Estimated by a model fitted to DFT

* VSi2 (11−21)–Rh (001) interface: ML-estimated r²SCAN+rVV10 (remark: this method has passed no lab check, and failed one on pairs that react) interfacial work of separation 5.14 J/m²
* Co2FeAl (110)/CaZrO3 (100) interface: ML-estimated r²SCAN+rVV10 (remark: this method failed a lab check: work of separation) interfacial work of separation 1.58 J/m²
* Nb5N6 (10-12)/ZrGe (010) interface: ML-estimated r²SCAN+rVV10 interfacial work of separation 2.9 J/m²
* Pa-3 PdAs2(100) on Pa-3 ZnSe2(100): ML-estimated r²SCAN+rVV10 (remark: this method failed a lab check: work of separation) interfacial work of separation 0.64 J/m²
* LuPO4 (100)/Al4C3 (0001) interface: ML-estimated r²SCAN+rVV10 interfacial work of separation 0.91 J/m²
* Y2C3 (110)/Ni3S2 (01-12) interface: ML-estimated r²SCAN+rVV10 interfacial work of separation 2.69 J/m²
* Ba4Ta2O9 (0001)/CaMg2N2 (0001) interface: ML-estimated r²SCAN+rVV10 interfacial work of separation 0.31 J/m²
* BaAg2 (112)/SnS2 (0001) interface: ML-estimated r²SCAN+rVV10 (remark: this method failed a lab check: work of separation) interfacial work of separation 1.08 J/m²
* Nb-terminated Nb2AlC (0001)–Sr (111) interface: ML-estimated r²SCAN+rVV10 (remark: this method has passed no lab check, and failed one on pairs that react) interfacial work of separation 2.08 J/m²
* Mo2N (001)/Ca3PN (100) interface: ML-estimated r²SCAN+rVV10 (remark: this method failed a lab check: work of separation) interfacial work of separation 1.53 J/m²
* LaRu2 (100)/NbP (001) interface: ML-estimated r²SCAN+rVV10 interfacial work of separation 3.99 J/m²
* Cr (111)/Pd7Se4 (010) interface: ML-estimated r²SCAN+rVV10 interfacial work of separation 3.9 J/m²
* FeAl6 (001)/CaZnF4 (112) interface: ML-estimated r²SCAN+rVV10 (remark: this method failed a lab check: work of separation) interfacial work of separation 1.23 J/m²
* Co2FeSi (111)/PbSb2O6 (11-20) interface: ML-estimated r²SCAN+rVV10 (remark: this method failed a lab check: work of separation) interfacial work of separation 2.77 J/m²
* V3Sn (100)/SrGeO3 (10-1) interface: ML-estimated r²SCAN+rVV10 (remark: this method failed a lab check: work of separation) interfacial work of separation 1.49 J/m²
* TaSe3 (10-1)/V3Sn (111) interface: ML-estimated r²SCAN+rVV10 interfacial work of separation 2.29 J/m²
* RbLuS2 (0001)/AlAs (110) interface: ML-estimated r²SCAN+rVV10 interfacial work of separation 0.22 J/m²
* LaZn (111)/Ge (111) interface: ML-estimated r²SCAN+rVV10 (remark: this method failed a lab check: work of separation) interfacial work of separation 2.27 J/m²
* Nb2GaC (0001)/NiSi2 (111) interface: ML-estimated r²SCAN+rVV10 interfacial work of separation 3.93 J/m²
* Cu (111)/Mg2Si (111) interface: ML-estimated r²SCAN+rVV10 (remark: this method failed a lab check: work of separation) interfacial work of separation 1.74 J/m²
* FeCo (110)/OsP2 (101) interface: ML-estimated r²SCAN+rVV10 (remark: this method failed a lab check: work of separation) interfacial work of separation 3.43 J/m²
* α-cristobalite-structured SiO2 (101)–CuZn (110) interface: ML-estimated r²SCAN+rVV10 (remark: this method failed a lab check: a work of adhesion's change between two substrates) interfacial work of separation 0.29 J/m²
* NaHF2 (01-12)/RbTbSe2 (10-11) interface: ML-estimated r²SCAN+rVV10 interfacial work of separation 0.36 J/m²
* P63/mmc Dy(10-11) on C2/m Nb2Se(001): ML-estimated r²SCAN+rVV10 interfacial work of separation 2.21 J/m²
* IrO2 (110)/Sc2Si2O7 (010) interface: ML-estimated r²SCAN+rVV10 (remark: this method failed a lab check: work of separation) interfacial work of separation 1.11 J/m²
* SrF2 (111)–Os (0001) interface: ML-estimated r²SCAN+rVV10 (remark: this method failed a lab check: a work of adhesion's change between two substrates) interfacial work of separation 0.56 J/m²
* Cmcm LaRh(111) on P63/mmc WS2(0001): ML-estimated r²SCAN+rVV10 (remark: this method failed a lab check: work of separation) interfacial work of separation 0.9 J/m²
* SrRuO3 (010)/ScS (100) interface: ML-estimated r²SCAN+rVV10 interfacial work of separation 3.12 J/m²
* Ir (100)/SiO2 (001) (I-42d) interface: ML-estimated r²SCAN+rVV10 (remark: this method failed a lab check: work of separation) interfacial work of separation 2.02 J/m²
* ScF3 (110)/TiS3 (10-1) interface: ML-estimated r²SCAN+rVV10 interfacial work of separation 0.41 J/m²
* Cu (111)/CdAs2O6 (10-10) interface: ML-estimated r²SCAN+rVV10 (remark: this method failed a lab check: work of separation) interfacial work of separation 1.77 J/m²
* P-3m1 Ag2BaS2(10-11) on P63/mmc WS2(0001): ML-estimated r²SCAN+rVV10 interfacial work of separation 0.45 J/m²